# Properties predicted by machine learning for possibly hypothetical materials (not calculations)

Calculations on Sr2RhGa7 in P-4m2, no. 115 with ML-r2SCAN meta-GGA yield a reflectivity (650 nm) of 59 %. With ML-r2SCAN meta-GGA, we obtain for Hf4GeSeN2 in P-6m2, no. 187 a reflectivity (650 nm) of 57 %.